compound  space group  system  theory  remark  result
CsBe6Al3Sb2Te12  P21/c  -  ML-r2SCAN+rVV10  -  hole mass 0.82 m_e
TlBa₆Lu₂Ta₃O₁₈  I4/m  -  ML-DFT-r2SCAN  -  formation energy -3.21 eV per atom
Mg₂VCo₂Ge₈IrRh₂  P3m1  -  ML-DFT-r2SCAN  -  shear modulus 56 GPa
hafnium tetrafluoride (HfF₄)  P2₁/c  native F interstitial  ML-r2SCAN with HSE06 band edges  further charges may be stable  transition level above valence band (+1/0) 1.27 eV
LaCoGa₂  Cmmm  -  ML-DFT-r2SCAN  -  formation energy -0.50 eV per atom
Sr₃O₂(SO₄)  Cmc2₁  (010) surface, from the bulk band edges  ML-DFT-r2SCAN  -  ionization potential 4.84 eV
Mg₆Al₅Sb₄  I4₁22  -  ML-DFT-r2SCAN  -  shear modulus 18.1 GPa
YMg₂Cu₂  C2/m  -  ML-DFT-r2SCAN  -  formation energy -0.14 eV per atom
Zn(0001) on a SrO(110) substrate  -  -  ML-r2SCAN+rVV10  this method failed a lab check  work of separation 1.34 J/m²
film of Ni₂Si on Ga₂AsSb(001)  -  -  ML-DFT-r2SCAN  -  interface energy 1.28 J/m²
non-crystalline Ge₀.₀₇Sb₀.₂₂Te₀.₁₆S₀.₅₅  -  -  ML-r2SCAN+rVV10  a learned potential made the glass  formation energy -0.12 eV/atom
OCu₂Sn₁₃ (111)  I4/mmm  -  ML-DFT-r2SCAN  -  adsorption energy of CO by r2SCAN -0.57 eV
Ca₂ZnAl  Amm2  -  ML-DFT-r2SCAN  -  shear modulus 20.4 GPa
ZnGa₂O₄(110) [Fd-3m] grown on HgCdTe₂(001) [P-4m2] [zincblende (100)]  -  -  ML-r2SCAN+rVV10  this method failed a lab check  work of separation 0.52 J/m²
F-43m CuI(110) on Fd-3m MgAl2O4(110)  -  -  ML-r2SCAN+rVV10 with HSE06 band edges  -  valence offset (film less substrate) 3.18 eV
LiSrBO3  P21/c  -  ML-DFT-r2SCAN  -  electronic permittivity 2.84